Machine-learning estimates, not calculations

Within estimated r²SCAN+rVV10, CuCl(110) covered by Hf<sub>3</sub>Si<sub>2</sub>(100) (remark: this method failed a lab check: work of separation) is found to have a work of separation (WoS) of 2.5 J m⁻².